Properties predicted by machine learning for materials that may not exist (not first-principles results).

Mg<sub>3</sub>Ag<sub>4</sub>Y<sub>4</sub> [I-43m] was studied in ML-DFT (r2SCAN), where its optical absorption per unit volume of a small spherical particle in water between 400 and 700 nm equals 27 μm²/μm³. Within ML-DFT (r2SCAN), Zr4Cu2IrPd7 [Pm] is found to have an optical absorption per unit volume of a small spherical particle in water between 400 and 700 nm of 9 μm²/μm³. Y<sub>2</sub>Pt<sub>4</sub>MnGa<sub>3</sub> [P-4m2] was studied in ML-DFT (r2SCAN), where its optical absorption per unit volume of a small spherical particle in water between 400 and 700 nm equals 19 μm²/μm³. Nb<sub>6</sub>FeRuW<sub>4</sub> [Ama2] was studied in ML-DFT (r2SCAN), where its optical absorption per unit volume of a small spherical particle in water between 400 and 700 nm equals 10 μm²/μm³. Within ML-DFT (r2SCAN), AlAgPd9Pt3 [P4/mmm] is found to have an optical absorption per unit volume of a small spherical particle in water between 400 and 700 nm of 16 μm²/μm³. Within ML-DFT (r2SCAN), ordered Al<sub>0.625</sub>In<sub>4.375</sub>Rh<sub>2</sub> [I-4m2] is found to have an optical absorption per unit volume of a small spherical particle in water between 400 and 700 nm of 15 μm²/μm³. Within ML-DFT (r2SCAN), TiPtGe [P6<sub>3</sub>/mmc] is found to have an optical absorption per unit volume of a small spherical particle in water between 400 and 700 nm of 14 μm²/μm³. Within ML-DFT (r2SCAN), VMgAl<sub>2</sub> [P31m] is found to have an optical absorption per unit volume of a small spherical particle in water between 400 and 700 nm of 11 μm²/μm³. Mn<sub>4</sub>GeC<sub>2</sub>P [P-6m2] was studied in ML-DFT (r2SCAN), where its optical absorption per unit volume of a small spherical particle in water between 400 and 700 nm equals 12 μm²/μm³. Hf<sub>2</sub>MnIr [Fm-3m] was studied in ML-DFT (r2SCAN), where its optical absorption per unit volume of a small spherical particle in water between 400 and 700 nm equals 8.3 μm²/μm³. Within ML-DFT (r2SCAN), Ca3Y2PdPt4 [Pca21] is found to have an optical absorption per unit volume of a small spherical particle in water between 400 and 700 nm of 20 μm²/μm³. Within ML-DFT (r2SCAN), ScHfPd [Cm] is found to have an optical absorption per unit volume of a small spherical particle in water between 400 and 700 nm of 18 μm²/μm³.